Estimates for ideal, clean interfaces

formula; functional; remark; interfacial work of separation [J/m²]
NiMnSb (111) (F-43m) grown on MoS2 (0001) (P63/mmc); ML-estimated r2SCAN+rVV10; this method failed a lab check: work of separation; 1.12
Pm-3m BaSnO3(100) on F-43m CdSe(100); ML-estimated r2SCAN+rVV10; -; 1.3